Estimated by a model fitted to DFT

formula  symmetry  case  functional  remark  position of the -4/-6 level above the VBM [eV]
rutile GeO2  P42/mnm  vacant Ge site and the V_Ge defect on neighbouring sites  ML-HSE06  shallow levels aren't counted  2.68